# Predictions of a model fitted to DFT for materials that may not exist

| formula | space group | functional | real part of the dielectric constant at a wavelength of 633 nm |
|---|---|---|---|
| orthorhombic Pr-Fe-Mg compound PrFe₃Mg₆ | Pmmn | ML-DFT (r2SCAN) | -5.6 |
| Se3ScZn8 | R3m | ML-DFT (r2SCAN) | 3.4 |
| tetragonal Sr-Pt-Ga-Zn compound Sr₂Pt₄Ga₃Zn | P4̄m2 | ML-DFT (r2SCAN) | -9.5 |
| orthorhombic erbium magnesium boride (ErMg₃B₄) | Pmm2 | ML-DFT (r2SCAN) | -2.0 |
| tetragonal Ti-Ga-Zr compound Ti₂GaZr₃ | P4/mmm | ML-DFT (r2SCAN) | -3.4 |
| AgNi6Ga2 | Amm2 | ML-DFT (r2SCAN) | -8.6 |
| tetragonal Au-Rh-Pt compound Au₂RhPt | I4/mmm | ML-DFT (r2SCAN) | -14.1 |
| orthorhombic Sc-Bi-Ga compound ScBiGa₂ | Cmcm | ML-DFT (r2SCAN) | -5.3 |
| rhombohedral C₁₄Ni₇SiTi₂₁Zr | R3̄m | ML-DFT (r2SCAN) | 3.9 |
| LaY2ScIn4 | R-3m | ML-DFT (r2SCAN) | -4.4 |
| Ba9Zn12Co21Ir5Ru3 | C2/m | ML-DFT (r2SCAN) | -0.7 |
| orthorhombic GePd₄Sb₃ | Imm2 | ML-DFT (r2SCAN) | -11.6 |
| tetragonal Zn-Mo-Nb compound Zn₅Mo₄Nb | P4/mmm | ML-DFT (r2SCAN) | 6.5 |
| MgPd | Pnma | ML-DFT (r2SCAN) | -11.4 |
| tetragonal Zr-Sc-Sn-Os compound Zr₄Sc₇Sn₃Os₆ | I4/mmm | ML-DFT (r2SCAN) | 8.5 |
| tetragonal V-Sn-Rh compound VSnRh₆ | P4₂/n | ML-DFT (r2SCAN) | -16.0 |
| tetragonal nickel aluminum phosphide (Ni₈Al₂P) | I4/mmm | ML-DFT (r2SCAN) | -8.9 |
| Ag6GaBi | Pmm2 | ML-DFT (r2SCAN) | -13.9 |
| rhombohedral La₈SbSn₃Te₄ | R3̄m | ML-r2SCAN+rVV10 | 6.1 |
| Zn8SbTe2 | C2/m | ML-DFT (r2SCAN) | 0.4 |
| tetragonal Ti-V-Pd compound TiVPd₂ | P4/mmm | ML-DFT (r2SCAN) | -4.9 |
| orthorhombic Al₁₂Ca₆Nb₂Pd₉Zr₂ | Pmm2 | ML-DFT (r2SCAN) | -4.2 |
| orthorhombic bismuth rhodium antimonide (BiRh₂Sb) | Cmcm | ML-DFT (r2SCAN) | -2.6 |
| Sr2Pt4Zn3Bi | P-4m2 | ML-DFT (r2SCAN) | -8.6 |